Surrogate-model predictions

ML-estimated HSE06 gives Si substituting for Hf and a single Cu atom replacing Hf on neighbouring sites in monoclinic HfO2 a charge-conserving binding energy for Cu_Hf(0) + Si_Hf(0) → Cu_Hf–Si_Hf(0) of 1.08 eV.